formula, space group, case, method, remark, result
Ca0.5Pb0.5Zr0.75Ti0.25O3/Ba0.5Pb0.5SnO3 on NdScO3(001), -, -, an ML model of a dielectric-dependent hybrid+SOC, this method failed a lab check, conduction band discontinuity ΔEc (positive if higher in Ba₀.₅Pb₀.₅SnO₃) -1.24 eV
CdBr₂(0001) (P6₃mc) [4H polytype] on NbBO₄(100) (I4₁/amd), -, -, ML-r2SCAN+rVV10, this method failed a lab check, separation work 0.24 J m⁻²
"amorphous gallium-silicon-antimony-sulfur (11 at.% Ga, 17 at.% Si, 27 at.% Sb and 45 at.% S)", -, -, ML-r2SCAN+D3, a learned potential made the glass, energy of formation -0.40 eV per atom
amorphous Ti₁₉Hf₁₄.₃O₆₆.₇, -, -, ML-r2SCAN+rVV10, a learned potential made the glass, elastic modulus 134 GPa
P-4m2 HgCdTe2(100) [zincblende (110)] on P-3m1 HfS2(0001), -, -, ML-r2SCAN+rVV10 with HSE06 band edges, -, valence band discontinuity ΔEv (positive if higher in HgCdTe₂) 1.47 eV
Rh host with Zn solute at T = 550 K, -, -, ML-r2SCAN meta-GGA, -, free energy change per solute atom on segregation from the bulk to grain boundaries -0.24 eV
La₅Co₂, #15, (1 0 0) slab, ML-r2SCAN meta-GGA, -, workfunction 2.52 eV
Li₄BiNiO₆, #13, -, ML-r2SCAN meta-GGA, -, estimated Eg 0.55 eV
C₁₀H₈Cl₂N₂O₂, #9, -, ML-HSE06 hybrid DFT, -, estimated Eg 4.15 eV
amorphous B54Al34Ba12 oxide, -, -, ML-r2SCAN+rVV10, a learned potential made the glass, elastic modulus 54 GPa
Rb₆Ga₅Te₁₀PtAu, #19, -, ML-r2SCAN+rVV10, -, electron effective mass 0.80 m₀
film of Ta₅Si₃(101) (I4/mcm) on LaGaO₃(100) (Pnma), -, -, ML-r2SCAN+rVV10 with HSE06 band edges, this method failed a lab check, Ec − EF at the interface 1.62 eV
ordered Sr₃As₄Se₀.₅S₀.₅, #62, -, ML-r2SCAN+rVV10, -, electron effective mass 0.41 m₀
YCuSe2, C2/m, Cr on Cu's site, ML-r2SCAN with HSE06 band edges, further charges may be stable, (+/0) level relative to the valence band maximum 0.68 eV
Ce₃Sc₅CrO₁₃, #148, -, ML-HSE06 hybrid DFT, -, estimated Eg 2.62 eV
MnCo₅O₄, #123, (0 0 1) slab, ML-r2SCAN meta-GGA, -, specific surface energy 0.68 J m⁻²